Within ML-HSE06 + spin-orbit coupling, Al0.625Ga0.375P/MgS on GaP(001) (remark: this method failed a lab check) is found to have an electron barrier from the first layer into the second of 0.4 eV.
Within ML-r2SCAN+U, Ni2SeSnO6 (R3) (remark: without LO-TO splitting) is found to have a highest zone-center phonon frequency of 681 cm-1.
Within ML-r2SCAN+rVV10, Th2RuCdN (P4/mmm) is found to have a bulk modulus of 130 GPa.
amorphous Sn19Se75Te6 was studied in ML-r2SCAN+rVV10 (remark: a learned potential made the glass), where its formation energy equals -0.1 eV/atom.